{"compound": "rhombohedral K7RbO4", "space_group": "R-3c, no. 167", "method": "ML-r2SCAN+rVV10", "highest longitudinal phonon frequency at gamma [cm-1]": 376}
{"compound": "hexagonal Ba2Ca4InSbTe7", "space_group": "P6_3/mmc, no. 194", "method": "ML-r2SCAN+rVV10", "highest longitudinal phonon frequency at gamma [cm-1]": 216}
{"compound": "Cr2VO5", "space_group": "Cmcm", "method": "ML-r2SCAN+U", "highest longitudinal phonon frequency at gamma [cm-1]": 831}
{"compound": "CaFe3Te13Os3Rh", "space_group": "Ama2", "method": "ML-r2SCAN", "highest longitudinal phonon frequency at gamma [cm-1]": 249}
{"compound": "triclinic Al2Sn4O11", "space_group": "P-1, no. 2", "method": "ML-r2SCAN+rVV10", "highest longitudinal phonon frequency at gamma [cm-1]": 868}
{"compound": "orthorhombic Sr2MgSb2", "space_group": "Cmc2_1, no. 36", "method": "ML-r2SCAN+rVV10", "highest longitudinal phonon frequency at gamma [cm-1]": 264}
{"compound": "triclinic SnV2(P2O7)2", "space_group": "P1, no. 1", "method": "ML-r2SCAN+U", "highest longitudinal phonon frequency at gamma [cm-1]": 1272}
{"compound": "hexagonal KZn(SiO3)F", "space_group": "P-6c2, no. 188", "method": "ML-r2SCAN", "highest longitudinal phonon frequency at gamma [cm-1]": 1071}
{"compound": "monoclinic Ca4Mg(CN2)4F2", "space_group": "P2_1/c, no. 14", "method": "ML-r2SCAN", "highest longitudinal phonon frequency at gamma [cm-1]": 2195}
{"compound": "monoclinic CuPdO2", "space_group": "C2/m, no. 12", "method": "ML-r2SCAN+U", "highest longitudinal phonon frequency at gamma [cm-1]": 647}
{"compound": "monoclinic CsSrPO4", "space_group": "P2_1/m, no. 11", "method": "ML-r2SCAN", "highest longitudinal phonon frequency at gamma [cm-1]": 1091}
{"compound": "monoclinic BiInCr2S6", "space_group": "P2_1/m, no. 11", "method": "ML-r2SCAN", "highest longitudinal phonon frequency at gamma [cm-1]": 380}
{"compound": "InCl3", "space_group": "C2/m", "method": "ML-r2SCAN+rVV10", "highest longitudinal phonon frequency at gamma [cm-1]": 307}
{"compound": "CaTa2F12", "space_group": "P-1", "method": "ML-r2SCAN+rVV10", "highest longitudinal phonon frequency at gamma [cm-1]": 727}
{"compound": "Ra6Mn5CrMo2O24", "space_group": "C2/c", "method": "ML-r2SCAN+U", "highest longitudinal phonon frequency at gamma [cm-1]": 855}
{"compound": "PtZrO4", "space_group": "I41md", "method": "ML-r2SCAN", "highest longitudinal phonon frequency at gamma [cm-1]": 768}
{"compound": "monoclinic Ba3Si6O9N4", "space_group": "P2, no. 3", "method": "ML-r2SCAN", "highest longitudinal phonon frequency at gamma [cm-1]": 1175}
{"compound": "Rb2ZrO3", "space_group": "Cmcm", "method": "ML-r2SCAN", "highest longitudinal phonon frequency at gamma [cm-1]": 761}
{"compound": "LaGdNb6C9O9", "space_group": "Imm2", "method": "ML-r2SCAN", "highest longitudinal phonon frequency at gamma [cm-1]": 1483}
{"compound": "monoclinic Fe2ZnO4", "space_group": "C2/m, no. 12", "method": "ML-r2SCAN", "highest longitudinal phonon frequency at gamma [cm-1]": 717}
{"compound": "monoclinic PuIBr3", "space_group": "C2/m, no. 12", "method": "ML-r2SCAN+rVV10", "highest longitudinal phonon frequency at gamma [cm-1]": 200}
{"compound": "tetragonal Tl5S2I", "space_group": "I4/mcm, no. 140", "method": "ML-r2SCAN+rVV10", "highest longitudinal phonon frequency at gamma [cm-1]": 219}
{"compound": "orthorhombic K2AuBi", "space_group": "Cmcm, no. 63", "method": "ML-r2SCAN+rVV10", "highest longitudinal phonon frequency at gamma [cm-1]": 166}
{"compound": "Sr2UO2(PO4)2", "space_group": "P-1", "method": "ML-r2SCAN", "highest longitudinal phonon frequency at gamma [cm-1]": 1187}